Machine-learning estimates, not calculations

crystal & system & theory & binding energy of the +7 complex [eV] \\
\hline
m-HfO2 & N_O-Fe_i complex & ML-estimated HSE06 & -1.89 \\